Compound & Space group & System & Method & E_f [eV] \\
\hline
Ag2CaHfO4 & C2/m & neutral oxygen-site vacancy, oxygen-rich environment & ML-HSE06 & 4.12 \\